Surrogate-model predictions

We ran ML-r2SCAN+rVV10 on Co2MnSi (110) (Fm-3m) grown on Zr3Te (100) (I-4) and found that its work of separation is 3.11 J/m².
When LaS (100) (Fm-3m) grown on KErTe2 (10-14) (R-3m) is calculated with ML-r2SCAN+rVV10 (remark: this method failed a lab check: work of separation), the work of separation is 0.78 J/m².
When LaMg (100) (Pm-3m) grown on TaMoN (001) (P4/nmm) is calculated with ML-r2SCAN+rVV10, the work of separation is 1.81 J/m².
We ran ML-r2SCAN+rVV10 on CuS2 (110) (Pa-3) grown on CuGaSe2 (110) (I-42d) (remark: this method failed a lab check: work of separation) and found that its work of separation is 0.73 J/m².